These calculated values have been blurred a little, so none is exact

Compound	Symmetry	Case	Method	Remark	Result
bixbyite In₂O₃	Ia3̄	Clᵢ migration, 1- charge state	approximate DFT-r2SCAN	-	ΔEm for 3D migration 2.15 eV
bixbyite Sc₂O₃	Ia3̄	Asᵢ migration, 1- charge state	approximate DFT-r2SCAN	-	ΔEm for 3D migration 0.86 eV
diamond-cubic C	Fd3̄m	diffusion of the In_C-V_C complex, 2- charge state, unpaired electrons: 1	approximate DFT-r2SCAN	r2SCAN's barrier changed by -0.86 eV from the smaller supercell to the larger, so it may not be converged in the cell's size	ΔEm for 3D migration 10.33 eV
AlN	P63mc	Sc migration by the vacancy mechanism, wurtzite, on Al's site, paired with a vacancy of Al, charge -3	approximate DFT-r2SCAN	-	migration barrier within the (0 0 1) plane 2.71 eV